Estimates for ideal, clean interfaces

{"formula": "Fm-3m Cu(111) on I41/amd Sn(101)", "xc": "estimated r2SCAN+rVV10", "work of interfacial separation [J/m²]": 2.1}
{"formula": "Pm-3m Pd3Sn(111) on P63mc BeO(11-20)", "xc": "estimated r2SCAN+rVV10", "remark": "this method failed a lab check: work of separation", "work of interfacial separation [J/m²]": 0.62}
{"formula": "Pnma Sb2S3(101)/P4/nmm TmOI(001) interface", "xc": "estimated r2SCAN+rVV10", "work of interfacial separation [J/m²]": 0.19}
{"formula": "Imm2 Cu2GeTe3(121) on P4/mmm MnPt(101)", "xc": "estimated r2SCAN+rVV10", "work of interfacial separation [J/m²]": 1.62}